Properties predicted by machine learning for real and hypothetical materials

tetragonal EuCo2As2 (space group I4/mmm) / ML-DFT (r2SCAN) / G: 51 GPa
Si0.91Sr0.09O1.206N0.469 glass / ML-DFT (r2SCAN) (remark: a learned potential made the glass) / predicted electronic band gap taking tail states into account: 3.54 eV